Estimates, from a fitted model

For each compound: ML-estimated formation enthalpy [eV atom⁻¹]; ML-estimated average volume per atom [Å^3]; ML-estimated room-temperature thermal conductivity [W/(m K)]; ML-estimated Debye temperature θ_D [K]
Ce2In5Bi5: -0.43 29.9 10.3 149
CeIn2: -0.57 27.6 6.7 207
Sm0.86Y0.14S: -2.28 22.6 16.3 269
Cs3La2Bi3As2O12: -2.05 19.66 0.73 220
VZn2: -0.10 14.17 16.3 389
RuSe0.57S1.33: -0.66 15.50 13.1 484
Gd3In4: -0.61 26.4 7.3 200
Ba5N3: -0.63 30.6 1.15 140